ML-r2SCAN+rVV10 with HSE06 band edges predicts that the InGaO3(0001) (P63/mmc)/ScAuSn(110) (F-43m) heterojunction has a valence-band offset (film minus the substrate) of -3.78 eV.
ML-r2SCAN+rVV10 with HSE06 band edges gives the RbTbS2(0001) (R-3m)/LiB3O5(100) (Pna21) heterojunction (remark: 4f levels left out) a valence-band offset (film minus the substrate) of 6.45 eV.